Estimated by a model fitted to DFT

{"compound": "BN", "space_group": "F-43m", "system": "B monovacancy with a single Cu interstitial as its nearest neighbour", "method": "surrogate HSE06", "remark": "shallow levels aren't counted", "thermodynamic charge transition level (0/-1) from the valence band [eV]": 2.23}
{"compound": "quartz (SiO2)", "space_group": "P3221", "system": "one Cu atom in an interstitial position immediately neighbouring one Re atom in place of a host Si atom", "method": "estimated HSE06", "remark": "shallow levels aren't counted", "ε(0/-1) − E_V [eV]": 6.31}
{"compound": "tetragonal ZrO2", "system": "O-site S with an adjacent O vacancy, q = 0", "method": "ML-r2SCAN", "energy barrier for diffusion (excluding formation) [eV]": 2.75}
{"compound": "beta-Si3N4", "system": "Hf atom occupying a Si site beside a Br_N substitution", "method": "estimated HSE06", "binding energy (positive if they attract) (Br_N(+1) + Hf_Si(0) → Br_N–Hf_Si(+1)) [eV]": 0.9}
{"compound": "Hf0.5Zr0.5O2 in hafnia's polar orthorhombic form, with Hf and Zr in alternate (001) planes", "system": "cadmium in place of one zirconium atom next to a W_Hf substitution", "method": "surrogate HSE06", "complex binding energy for total charge 0 [eV]": 1.01}
{"compound": "diamond cubic Si", "space_group": "Fd-3m", "system": "P_Si-Si_i complex", "method": "ML-HSE06", "remark": "shallow levels aren't counted", "E(0/-1) − E_VBM [eV]": 0.83}
{"compound": "β-Ga2O3", "space_group": "C2/m", "system": "Mo on Ga's site next to a vacancy of O", "method": "surrogate HSE06", "remark": "shallow levels aren't counted", "ε(+5/+4) measured down from the conduction band edge [eV]": 3.45}
{"compound": "4H-SiC", "space_group": "P63mc", "system": "Au on the C site paired with a N interstitial", "method": "estimated HSE06", "remark": "shallow levels aren't counted", "thermodynamic -1/-2 level above the valence band [eV]": 2.4}
{"compound": "crystalline InGaZnO4, with Ga and Zn ordered in rows", "system": "complex of substitutional zinc on the indium sublattice and a zirconium atom occupying a zinc site", "method": "ML-HSE06", "neutral binding energy [eV]": 3.09}
{"compound": "θ-Al2O3", "system": "Sc substituting for Al next to a single Al vacancy", "method": "surrogate HSE06", "binding energy (attraction positive) for Sc_Al(0) + v_Al(+2) → Sc_Al–v_Al(+2) [eV]": -0.09}
{"compound": "wurtzite BeO", "space_group": "P63mc", "system": "single I atom replacing O next to Hf at a site normally held by Be", "method": "ML-predicted HSE06", "remark": "shallow levels aren't counted", "-1/-2 charge-state transition energy above the VBM [eV]": 9.17}
{"compound": "rutile GeO2", "space_group": "P42/mnm", "system": "Al replacing a Ge atom next to I substituting for O", "method": "estimated HSE06", "pair binding energy (Al_Ge(-1) + I_O(+1) → Al_Ge–I_O(0)) [eV]": 0.71}